The numbers that follow are not calculations or measurements: all are machine-learned estimates of what the specified method would give. Some random noise has been added.

With the ML-predicted HSE06 functional, the interstitial binding energy (relative to the existing neutral cluster and a distant neutral interstitial, positive if bound) for the complex formed when the Cr_i defect joins a monovacancy with four Se substituted in its first shell in diamond cubic silicon works out to -0.2 eV.
Entry for the complex formed when a single Cl interstitial joins the dopant-decorated vacancy N3V in diamond-cubic Ge (#227): ML-predicted HSE06 interstitial detachment energy (cost of moving the added interstitial far from the cluster, all species neutral) = 4.7 eV.
ML-predicted HSE06 predicts the pair binding energy (positive = bound) for neutral defects for Br$_{\mathrm{Ge}}$-Si$_{\mathrm{Ge}}$ in α-Ge to be 0.5 eV.
Result for a Nb-on-Ge substitution paired with a S interstitial defect in zinc-blende Si0.5Ge0.5 (ordered alloy), ML-predicted HSE06 level, binding energy (positive if they attract) (between neutral defects): about 2.7 eV.
Estimated pair binding energy for neutral defects (energy cost of separating the pair) for Al on Si's site next to Cr on Si's site in zinc-blende SiGe (F-43m, an ordered alloy) (ML-predicted HSE06): 0.39 eV.
Turning to Ru on Si's site next to interstitial N in zinc-blende SiGe (F-43m, an ordered alloy), the ML-predicted HSE06 E_bind (> 0 is attractive) for neutral defects amounts to 1.2 eV.
If you need the binding energy Eb for neutral defects (> 0 is attractive) for O on Si's site next to interstitial Ta in diamond cubic Si (Fd-3m), ML-predicted HSE06 gives 2.57 eV.
Result for the defect in Ge made by adding an extra Au atom between lattice sites to a cluster of three Bi substituted next to a vacancy, ML-predicted HSE06 level, neutral-interstitial binding energy: 1.65 eV.
Result for a nickel-on-silicon substitution adjacent to a vacant germanium site in zinc-blende SiGe (long-range-ordered alloy), ML-predicted HSE06 level, binding energy (isolated defects minus complex) for neutral defects: 1.7 eV.
The ML-predicted HSE06 prediction for the binding energy of the complex (neutral pair from neutral constituents, energy released on pairing) of a Pd interstitial neighboring a Cl interstitial in silicon-I is about 1.01 eV.
When a pair made of lanthanum incorporated on the silicon sublattice and a manganese interstitial in zinc blende SiGe (ordered alloy phase) is treated with ML-predicted HSE06, the binding energy (positive if they attract) (between neutral defects) is about 2.01 eV.
The ML-predicted HSE06 result for the total binding energy of the TeGaV complex in Ge (remark: all defects neutral) is 3.5 eV.
The binding energy (positive if they attract) (between neutral defects) obtained with ML-predicted HSE06 for the sulfur-molybdenum pair (S(i)–Mo(i)) in α-germanium is 0.6 eV.
The complex binding energy (energy cost of separating the pair) for neutral pair from neutral constituents that ML-predicted HSE06 assigns to Cr replacing Ge next to Ru replacing Si in zinc-blende SiGe (an ordered alloy) is 1.1 eV.
